# Neural-network predictions (not first-principles results)

Calculations on Fe4IrRu3(151) surface (Cmcm, orthorhombic) with ML-r2SCAN meta-GGA yield a surface formation energy of 2.56 J m-2.